Machine-learning estimates, not calculations

According to ML-predicted r2SCAN, the Zr_Zn–V_Zn complex, q = 0 in ZnTe (zinc-blende) has a migration barrier of 1.42 eV. At the surrogate r2SCAN level, C_N with a neighbouring V_N with charge -2 in Si2N2O (orthorhombic) shows an energy barrier for diffusion (excluding formation) of 4.49 eV.